Source of all values: a machine-learned model estimating the named method's output, not calculations or measurements. Some random noise has been added.

For the binding energy (neutral pair relative to its separate neutral parts, positive if bound) for the Co_Ga substitutional defect next to the Al-on-Ga substitution in β-Ga2O3, the ML-HSE06 value is 0.57 eV.
In this work, the total cluster binding energy for a monovacancy with two C and two Mg substituted in its first shell in germanium (remark: all defects neutral) at the ML-HSE06 level is 1.7 eV.
Property: work of adhesion (energy per area to part the interface into relaxed surfaces, leaving the impurity where the energy is lower); system: Cu(111) bonded to cuprite-type Cu2O(111) with 1.2e15 atoms/cm² of B in between (remark: not checked against measurements); ML-r2SCAN value: about 2.02 J/m2.
Turning to Sc at an interstitial site immediately neighbouring C substituting for W in bulk 2H-WS2 (remark: all defects neutral), the ML-HSE06 defect-defect binding energy amounts to 3.32 eV.
For the In(101)/VSi-ended V3Si(001) (A15 structure) stack with 12.8 atoms/nm² of O between the layers (remark: not checked against measurements), the work of separation after relaxation expected from ML-r2SCAN is 0.3 J/m2.
The pair binding energy (energy of the isolated neutral defects minus that of the neutral pair) that ML-HSE06 assigns to a defect pair in Ge (Fd-3m) with one Bi atom in place of a host Ge atom next to an extra N atom between lattice sites is 0.8 eV.
System: Co(0001)/CaF2(111) (fluorite structure) with F at 3.9 atoms per nm² between film and substrate (remark: not checked against measurements); functional: ML-r2SCAN; work of adhesion (energy per area to part the interface into relaxed surfaces, leaving the impurity where the energy is lower): about 0.35 J/m2.
For a system consisting of a single F atom replacing Si with one Sc atom in place of a host Si atom as its nearest neighbour in silicon (remark: all defects neutral), the ML-HSE06 binding energy is about 3.4 eV.
In the case of In on a host lattice site at the VSi2/SiGe(001) interface (remark: an idealized interface), the best-site segregation energy (interface minus semiconductor interior) from ML-r2SCAN is -0.7 eV.
Result for the Sn(100)/ZnAl2O4(001) (spinel structure) interface with 2.3e14 S atoms per square centimetre (remark: not checked against measurements), ML-r2SCAN level, interfacial work of separation: 0.29 J/m².
The defect-pair binding energy (all species neutral, positive for attraction) for an empty Mo lattice site paired with a single B atom replacing Mo at nearest-neighbour distance in monolayer MoS2, according to ML-HSE06, is 1.45 eV.
The relaxed film-substrate work of separation for Sc-ended aluminium diboride-type ScB2(0001) coated with Cu(111), with 2.6 atoms/nm² of Mn at the boundary (remark: not checked against measurements), according to ML-r2SCAN, is 3.4 J/m².
The ML-HSE06 number for the complex binding energy (sum of the two neutral formation energies minus that of the neutral pair) of HfSiO4 (I41/amd) containing one vanadium atom in place of a host Hf atom and the H interstitial as nearest neighbours is 2.0 eV.
